Machine-learning estimates, not calculations

Within ML-predicted r2SCAN+rVV10, Pm-3m TbHg(111) on P4/nmm SnO(001) (remark: this method failed a lab check: work of separation) is found to have a work of separation (WoS) of 1.27 J/m^2.